Properties predicted by machine learning for real and hypothetical materials (not first-principles results):

Formula	Symmetry	Theory	Remark	top zone-centre optical mode [cm^-1]
ThCa6O8	Fm-3m	ML-r2SCAN	without LO-TO splitting	572
CaSnS2	I-4	ML-r²SCAN+rVV10	without LO-TO splitting	281
Ti2HfS6	P-31m	ML-r2SCAN	without LO-TO splitting	358
Ca4HfTi3Mn4O20	P-1	ML-PBE0	without LO-TO splitting	818
RhGeS	P21	ML-r2SCAN	without LO-TO splitting	405
Al2Y4S	C2/m	ML-r2SCAN	without LO-TO splitting	353
SnTiSr2Si2O10	P-1	ML-r2SCAN	without LO-TO splitting	975
Sc3CdAsSe4	C2221	ML-r²SCAN+rVV10	without LO-TO splitting	295
IrYTeN6	P-31c	ML-r2SCAN	without LO-TO splitting	1083
SrSiTeO6	P-31c	ML-r2SCAN	without LO-TO splitting	797
RhAl2ScMgO7	P21/c	ML-r²SCAN0	without LO-TO splitting	820
MoRb2F6	P-3m1	ML-r2SCAN	without LO-TO splitting	589